| Formula | Functional | Remark | Predicted Eg (Tauc) [eV] |
|---|---|---|---|
| amorphous B91La9 oxide | ML-r2SCAN with HSE06's shift | a learned potential made the glass; this method failed a lab check | 7.0 |
| hafnium titanium tantalum oxide glass (Ti/(Hf+Ti+Ta) = 0.05, Ta/(Hf+Ti+Ta) = 0.03) | ML-r2SCAN with HSE06's shift | a learned potential made the glass; this method failed a lab check | 4.7 |
| TiZrLaOx glass (Ti:Zr:La = 73:15:12) | ML-r2SCAN with HSE06's shift | a learned potential made the glass; this method failed a lab check | 4.2 |
| AlTiSrHfOx glass (Al:Ti:Sr:Hf = 49:23:21:7) | ML-r2SCAN with HSE06's shift | a learned potential made the glass; this method failed a lab check | 4.7 |